Surrogate-model predictions

According to ML-estimated r2SCAN+rVV10, Fm-3m La(100) on Fm-3m Li3Sb(100) (remark: this method failed a lab check: work of separation) has an ideal work of separation of 1.09 J/m². According to ML-estimated r2SCAN+rVV10, TiC(100) [Fm$\bar{3}$m]/Fe$_{3}$Al(100) [Fm$\bar{3}$m] has an ideal work of separation of 3.6 J/m². According to ML-estimated r2SCAN+rVV10, Au(110) [Fm$\bar{3}$m]/Nb$_{4}$O$_{5}$(100) [P4$_{2}$/nmc] has an ideal work of separation of 2.86 J/m². At the ML-estimated r2SCAN+rVV10 level, WSi$_{2}$(001) [I4/mmm]/RbCl(100) [Fm$\bar{3}$m] (remark: this method failed a lab check: work of separation) shows an ideal work of separation of 0.36 J/m². According to ML-estimated r2SCAN+rVV10, PtSb(10$\bar{1}$0) [P6$_{3}$/mmc]/GdScO$_{3}$(100) [Pnma] (remark: this method failed a lab check: work of separation) has an ideal work of separation of 0.69 J/m². At the ML-estimated r2SCAN+rVV10 level, CrSBr(001) [Pmmn]/MgBe$_{2}$N$_{2}$(10$\bar{1}$1) [P$\bar{3}$m1] shows an ideal work of separation of 0.35 J/m². According to ML-estimated r2SCAN+rVV10, Fm-3m TbAs(100) on Pm-3m HfIr3(100) has an ideal work of separation of 3.78 J/m². According to ML-estimated r2SCAN+rVV10, Ag(100) [Fm$\bar{3}$m]/AlInAs$_{2}$(112) [P$\bar{4}$m2] [zincblende (110)] (remark: this method failed a lab check: work of separation) has an ideal work of separation of 1.19 J/m². At the ML-estimated r2SCAN+rVV10 level, LaPb$_{3}$(100) [Pm$\bar{3}$m]/TiN(100) [Fm$\bar{3}$m] shows an ideal work of separation of 1.15 J/m². According to ML-estimated r2SCAN+rVV10, P-3m1 CaMg2Sb2(0001) on P43212 Cu2S(101) has an ideal work of separation of 0.74 J/m². At the ML-estimated r2SCAN+rVV10 level, Ta-terminated tungsten carbide-type TaN(10$\bar{1}$1) with a CuPd(110) overlayer (remark: this method has passed no lab check, and failed one on pairs that react) shows an ideal work of separation of 4.22 J/m². According to ML-estimated r2SCAN+rVV10, HoRh(100) [Pm$\bar{3}$m]/MgSe$_{2}$(100) [Pa$\bar{3}$] (remark: this method failed a lab check: work of separation) has an ideal work of separation of 2.89 J/m². According to ML-estimated r2SCAN+rVV10, ZrSiSe(001) [P4/nmm]/Fe$_{3}$O$_{4}$(100) [Fd$\bar{3}$m] has an ideal work of separation of 0.7 J/m². At the ML-estimated r2SCAN+rVV10 level, RuB$_{2}$(001) [Pmmn]/CoGe$_{2}$(110) [Cmce] shows an ideal work of separation of 3.84 J/m². At the ML-estimated r2SCAN+rVV10 level, AlP(110) [F$\bar{4}$3m]/LiO(11$\bar{2}$0) [P6$_{3}$/mmc] shows an ideal work of separation of 1.57 J/m². At the ML-estimated r2SCAN+rVV10 level, Zr$_{2}$Ni(101) [I4/mcm]/ZnGa$_{2}$S$_{4}$(100) [I$\bar{4}$] (remark: this method failed a lab check: work of separation) shows an ideal work of separation of 2.37 J/m². At the ML-estimated r2SCAN+rVV10 level, I4/mcm W5Si3(110) on R-3c GaF3(10-14) (remark: this method failed a lab check: work of separation) shows an ideal work of separation of 1.71 J/m². At the ML-estimated r2SCAN+rVV10 level, HfB$_{2}$(0001) [P6/mmm]/Ru(10$\bar{1}$0) [P6$_{3}$/mmc] shows an ideal work of separation of 6.06 J/m². At the ML-estimated r2SCAN+rVV10 level, Al(100) [Fm$\bar{3}$m]/Nb$_{3}$Sn(100) [Pm$\bar{3}$n] shows an ideal work of separation of 3.38 J/m². According to ML-estimated r2SCAN+rVV10, LaS(100) [Fm$\bar{3}$m]/Th(100) [Fm$\bar{3}$m] has an ideal work of separation of 1.24 J/m². At the ML-estimated r2SCAN+rVV10 level, Mo$_{2}$N(001) with an Y(0001) overlayer (remark: this method has passed no lab check, and failed one on pairs that react) shows an ideal work of separation of 3.21 J/m². According to ML-estimated r2SCAN+rVV10, SrTiN$_{2}$(001) [P4/nmm]/YPtSb(110) [F$\bar{4}$3m] has an ideal work of separation of 0.87 J/m². At the ML-estimated r2SCAN+rVV10 level, LaCuO$_{3}$(01$\bar{1}$2) [R$\bar{3}$c]/YP(100) [Fm$\bar{3}$m] shows an ideal work of separation of 3.59 J/m². According to ML-estimated r2SCAN+rVV10, TaRu(110) [P4/mmm]/ZnGa$_{2}$Se$_{4}$(100) [I$\bar{4}$] (remark: this method failed a lab check: work of separation) has an ideal work of separation of 1.99 J/m². At the ML-estimated r2SCAN+rVV10 level, InGaAs$_{2}$(100) [P$\bar{4}$m2] [zincblende (110)]/Sb$_{2}$Se$_{3}$(100) [Pnma] shows an ideal work of separation of 0.36 J/m². According to ML-estimated r2SCAN+rVV10, BaNbO$_{3}$(111) [Pm$\bar{3}$m]/HfO$_{2}$(210) [Pca2$_{1}$] (remark: this method failed a lab check: work of separation) has an ideal work of separation of 2.13 J/m². According to ML-estimated r2SCAN+rVV10, SrF$_{2}$(111) [Fm$\bar{3}$m]/InI(010) [Cmcm] has an ideal work of separation of 0.23 J/m². At the ML-estimated r2SCAN+rVV10 level, NbSi$_{2}$(0001) [P6$_{2}$22]/CsICl$_{2}$(01$\bar{1}$2) [R$\bar{3}$m] (remark: this method failed a lab check: work of separation) shows an ideal work of separation of 1.06 J/m². According to ML-estimated r2SCAN+rVV10, Pm-3m LaPd3(100) on F-43m CuI(100) (remark: this method failed a lab check: work of separation) has an ideal work of separation of 1.5 J/m². According to ML-estimated r2SCAN+rVV10, ZnSe(111)A [F$\bar{4}$3m]/Na$_{2}$Se(111) [Fm$\bar{3}$m] has an ideal work of separation of 0.52 J/m². According to ML-estimated r2SCAN+rVV10, NiAs(10$\bar{1}$1) [P6$_{3}$/mmc]/Cu(110) [Fm$\bar{3}$m] has an ideal work of separation of 2.74 J/m². According to ML-estimated r2SCAN+rVV10, ErMg(100) [Pm$\bar{3}$m]/FeCo(110) [Pm$\bar{3}$m] has an ideal work of separation of 3.18 J/m².